Machine-learning estimates, not calculations

surrogate HSE run on HfZrO4 (Pc), Mn on Hf's site next to N on O's site, an ordered alloy finished: binding energy of the complex (Mn_Hf^0 + N_O^+3 ⇌ (Mn_Hf-N_O)^+3, energy released on pairing) = 1.56 eV
estimated HSE run on low quartz (silicon dioxide), calcium at the silicon position adjacent to gallium at the silicon position finished: binding energy of the complex (Ca_Si^-2 + Ga_Si^-1 ⇌ (Ca_Si-Ga_Si)^-3, energy released on pairing) = -1.95 eV
ML-HSE run on cubic indium(III) oxide, tantalum at the indium position adjacent to nitrogen in an interstitial position finished: binding energy of the complex (neutral defects, energy released on pairing) = 1.94 eV
surrogate HSE run on 2H-MoS2 (P63/mmc), W on Mo's site next to interstitial Be finished: binding energy of the complex (W_Mo^0 + Be_i^+2 ⇌ (W_Mo-Be_i)^+2, energy released on pairing) = -0.04 eV
ML-HSE run on monoclinic HfO2 (P21/c), Be on Hf's site next to interstitial Li finished: binding energy of the complex (neutral defects, energy released on pairing) = 5.54 eV
ML-estimated HSE run on A-lanthana, aluminum at the lanthanum position adjacent to chromium in an interstitial position finished: binding energy of the complex (Al_La^0 + Cr_i^+1 ⇌ (Al_La-Cr_i)^+1, energy released on pairing) = 0.76 eV
ML-HSE run on α-quartz germania, fluorine at the oxygen position adjacent to carbon in an interstitial position finished: binding energy of the complex (F_O^+1 + C_i^+2 ⇌ (F_O-C_i)^+3, energy released on pairing) = -0.99 eV
ML-estimated HSE run on 4H-silicon carbide, oxygen at the carbon position adjacent to iron in an interstitial position finished: binding energy of the complex (O_C^+1 + Fe_i^+1 ⇌ (O_C-Fe_i)^+2, energy released on pairing) = 0.64 eV
ML-HSE run on ZrSiO4 (I41/amd), Lu on Si's site next to P on Si's site finished: binding energy of the complex (Lu_Si^-1 + P_Si^-1 ⇌ (Lu_Si-P_Si)^-2, energy released on pairing) = 0.11 eV
estimated HSE run on sphalerite-type cadmium telluride, arsenic at the cadmium position adjacent to bromine at the tellurium position finished: binding energy of the complex (neutral defects, energy released on pairing) = 1.23 eV
ML-estimated HSE run on wurtzite gallium(III) nitride (P63mc), tantalum at the gallium position adjacent to tellurium at the nitrogen position finished: binding energy of the complex (n-type limit, E_F = E_c, energy released on pairing) = 0.6 eV
estimated HSE run on θ-aluminum oxide (C2/m), silver at the aluminum position adjacent to chromium in an interstitial position finished: binding energy of the complex (Ag_Al^-1 + Cr_i^+2 ⇌ (Ag_Al-Cr_i)^+1, energy released on pairing) = 2.44 eV
surrogate HSE run on cubic boron arsenide, cadmium at the boron position adjacent to tin at the boron position finished: binding energy of the complex (neutral defects, energy released on pairing) = 1.52 eV
surrogate HSE run on diamond cubic silicon (Fd-3m), antimony substitutional adjacent to vanadium in an interstitial position finished: binding energy of the complex (n-type limit, E_F = E_c, energy released on pairing) = 0.34 eV
ML-predicted HSE run on β-silicon nitride, carbon at the silicon position adjacent to potassium in an interstitial position finished: binding energy of the complex (C_Si^-2 + K_i^+1 ⇌ (C_Si-K_i)^-1, energy released on pairing) = 2.77 eV
ML-HSE run on diamond-cubic germanium, chromium substitutional adjacent to a zinc substitutional finished: binding energy of the complex (E_F = E_v + E_g/2, energy released on pairing) = 0.07 eV